Surrogate-model predictions

Formula & Theory & Remark & Work of separation [J/m^2] \\
\hline
niobium arsenide (001)/NaTmS2(10-14) interface & estimated r2SCAN+rVV10 & this method failed a lab check: work of separation & 1.4 \\